Learned estimates of DFT results for materials that may not exist

## Hg2Ga4SnSiSb8 (P2, monoclinic), (10-1) facet
ML-DFT (r2SCAN) results
surface energy: 0.46 J m⁻²

## barium chromium hafnium oxide BaCrHfO6 (P-1, triclinic)
ML-DFT (r2SCAN) results
ΔE_f: -2.85 eV/atom

## lanthanum scandium oxide LaScO3 (Pnma, orthorhombic), (100) facet
an ML model of the study of adsorption in HSE06+D4 (starting from r2SCAN's structures) results
HSE06-D4 adsorption energy of OH: 0.94 eV

## LiNd2RuO6 (P21/c)
ML-hybrid DFT (HSE06) results
remark: 4f levels left out
predicted energy gap: 2.59 eV

## intermetallic NaIr2Ga2 (P4/nmm, tetragonal), (112) facet
ML-RPBE results
RPBE-calculated adsorption energy E_ads for OH: -0.23 eV

## Fe2CuGe (P63/mmc)
ML-DFT (r2SCAN) results
intraband plasma frequency: 4.69 eV

## glassy Ni61Zr28B11 (at.%)
ML-DFT (r2SCAN) results
remark: a learned potential made the glass; the modulus is about 15% above a fully relaxed glass's
Young modulus: 115 GPa

## ZrSiSe/1L MoS2
ML-r2SCAN+rVV10 results
unrelaxed work of separation W_sep: 0.29 J m⁻²

## intermetallic Ni2In2Sn (P3m1, trigonal)
ML-DFT (r2SCAN) results
incompressibility: 105 GPa

## cobalt chromium hydride Co2Cr3H (I-4m2, tetragonal), (112) facet
ML-DFT (PBEsol) results
vacuum work function: 4.50 eV

## tin telluride SnTe (Pnma, orthorhombic), Zn on the Sn site, defect formation energy minimized over growth conditions
ML-r2SCAN+rVV10 with HSE06 band edges results
remark: further charges may be stable
ΔH_f (E_F = E_VBM + E_g/2): 0.84 eV

## Rb6TeSO (C2, monoclinic)
ML-r2SCAN+rVV10 results
hole effective mass m_p*: 7.0 m_e